Surrogate-model predictions

| Crystal | Symmetry | Case | Functional | Remark | +2/+1 ionization level above the VBM [eV] |
|---|---|---|---|---|---|
| cubic Sc2O3 | Ia-3 | Ga replacing a Sc atom paired with Si on the Sc site | ML-estimated HSE06 | shallow levels aren't counted | 0.4 |